Values estimated by a neural network (not simulated directly).

We ran ML-DFT (r2SCAN) on CrFeIrS4 (Imma, #74) (remark: without LO-TO splitting) and found that its highest Γ-point phonon frequency is 395 cm-1. When O3PbPo (R3c, #161) is calculated with ML-DFT (r2SCAN) (remark: without LO-TO splitting), the highest Γ-point phonon frequency is 641 cm-1. We ran ML-r2SCAN+U on In2Mn15O38Sc2Si8 (Pnma, #62) (remark: without LO-TO splitting) and found that its highest Γ-point phonon frequency is 1004 cm-1. We ran ML-DFT (r2SCAN) on HfIr5Rh10V2 (P-43m, #215) (remark: without LO-TO splitting) and found that its highest Γ-point phonon frequency is 255 cm-1. When BBaFMgO3 (P-6, #174) is calculated with ML-DFT (r2SCAN) (remark: without LO-TO splitting), the highest Γ-point phonon frequency is 1249 cm-1. When Ba5Ga5O25Sb2U3 (Pm, #6) is calculated with ML-PBEsol+U (remark: without LO-TO splitting), the highest Γ-point phonon frequency is 811 cm-1. When BaH9Tc (Cmcm, #63) is calculated with ML-DFT (r2SCAN) (remark: without LO-TO splitting), the highest Γ-point phonon frequency is 2093 cm-1. We ran ML-r2SCAN+rVV10 on Bi3Co (Pnma, #62) (remark: without LO-TO splitting) and found that its highest Γ-point phonon frequency is 225 cm-1. When O6TiY3 (P21/c, #14) is calculated with ML-DFT (r2SCAN) (remark: without LO-TO splitting), the highest Γ-point phonon frequency is 644 cm-1. When F7PrPu (P21, #4) is calculated with ML-r2SCAN0 (remark: without LO-TO splitting), the highest Γ-point phonon frequency is 579 cm-1. We ran ML-DFT (r2SCAN) on Hf2N2O (P63/mmc, #194) (remark: without LO-TO splitting) and found that its highest Γ-point phonon frequency is 755 cm-1. We ran ML-DFT (r2SCAN) on La2MgGe2Au2O11 (C2/m) (remark: without LO-TO splitting) and found that its highest Γ-point phonon frequency is 792 cm-1. We ran ML-r2SCANh on BaMo2Na6O14Re3 (C222, #21) (remark: without LO-TO splitting) and found that its highest Γ-point phonon frequency is 821 cm-1. When Gd2NbO8Ti (F23, #196) is calculated with ML-DFT (r2SCAN) (remark: without LO-TO splitting), the highest Γ-point phonon frequency is 830 cm-1. When BaCaHfO6Sn (F-43m, #216) is calculated with ML-DFT (r2SCAN) (remark: without LO-TO splitting), the highest Γ-point phonon frequency is 813 cm-1. When EuO6Sr2Ta (R-3, #148) is calculated with ML-DFT (r2SCAN) (remark: without LO-TO splitting), the highest Γ-point phonon frequency is 795 cm-1. When Fe2OSe (P4mm, #99) is calculated with ML-r2SCAN+rVV10 (remark: without LO-TO splitting), the highest Γ-point phonon frequency is 474 cm-1. When NaPb4S5 (Immm, #71) is calculated with ML-r2SCAN+rVV10 (remark: without LO-TO splitting), the highest Γ-point phonon frequency is 243 cm-1. We ran ML-r2SCAN+U on CrCsO5Sr2 (I4/mcm, #140) (remark: without LO-TO splitting) and found that its highest Γ-point phonon frequency is 839 cm-1. We ran ML-r2SCAN+rVV10 on O7Sb2Sn (Pnma, #62) (remark: without LO-TO splitting) and found that its highest Γ-point phonon frequency is 852 cm-1. When BiMg2V3O12 (C2/c) is calculated with ML-hybrid DFT (HSE06) (remark: without LO-TO splitting), the highest Γ-point phonon frequency is 985 cm-1. We ran ML-r2SCAN+U on GeNb2O8Zn (C2/m, #12) (remark: without LO-TO splitting) and found that its highest Γ-point phonon frequency is 873 cm-1. When Hf3K2O8 (P-1, #2) is calculated with ML-hybrid DFT (HSE06) (remark: without LO-TO splitting), the highest Γ-point phonon frequency is 956 cm-1. We ran ML-DFT (r2SCAN) on neodymium dititanate (P-1, #2) (remark: without LO-TO splitting) and found that its highest Γ-point phonon frequency is 840 cm-1. When Co2MgO6Sn (R3, #146) is calculated with ML-r2SCANh (remark: without LO-TO splitting), the highest Γ-point phonon frequency is 705 cm-1. When Cl3Fe3Ni4O26Te9 (P21/c, #14) is calculated with ML-r2SCAN+U (remark: without LO-TO splitting), the highest Γ-point phonon frequency is 816 cm-1. When CaAg(HfO3)2 (C2/c) is calculated with ML-DFT (r2SCAN) (remark: without LO-TO splitting), the highest Γ-point phonon frequency is 705 cm-1. We ran ML-DFT (r2SCAN) on GdLaO4 (Cm, #8) (remark: without LO-TO splitting) and found that its highest Γ-point phonon frequency is 860 cm-1. We ran ML-PBEsol+U on Lu2Ru2O7 (Fd-3m) (remark: without LO-TO splitting) and found that its highest Γ-point phonon frequency is 727 cm-1. We ran ML-DFT (r2SCAN) on CaO6Pd3 (Cmmm, #65) (remark: without LO-TO splitting) and found that its highest Γ-point phonon frequency is 667 cm-1. When Cu3Ge2Na6Se12Sn (P-1, #2) is calculated with ML-r2SCAN+U (remark: without LO-TO splitting), the highest Γ-point phonon frequency is 295 cm-1. When FNa4 (R-3m, #166) is calculated with ML-DFT (r2SCAN) (remark: without LO-TO splitting), the highest Γ-point phonon frequency is 294 cm-1.